A fitted model's guesses for possibly hypothetical materials (not calculations)

ML-r2SCAN meta-GGA run on orthorhombic Cs₃SbSe₃(230) slab in Pnma, #62 finished: E_surf = 0.16 J m⁻²